Calculated results with some random noise added

When the S_C–O_C complex in diamond (carbon) is calculated with approximate HSE06 (remark: O_C–S_C(-1) has rearranged away from the named sites; O_C–S_C(-2) has rearranged away from the named sites), the transition level above valence band (-1/-2) is 5.14 eV.
When the Y_Ge–N_O complex in alpha-quartz germanium dioxide is calculated with approximate HSE06 (remark: N_O–Y_Ge can rearrange into a lower defect; Y_Ge can rearrange into a lower defect), the binding energy (positive if they attract) (N_O(0) + Y_Ge(0) → N_O–Y_Ge(0)) is 1.44 eV.
We ran approximate r²SCAN on C hopping between interstitial positions in tetragonal strontium titanate in I4/mcm (4+ charge state) and found that its migration barrier (in all three dimensions) is 1.65 eV.
When the Ti_Hf–La_Zr complex in HfZrO4 (HZO) in Pc (chemically ordered alloy) is calculated with approximate HSE06, the binding energy (positive if they attract) (between neutral defects) is 0.27 eV.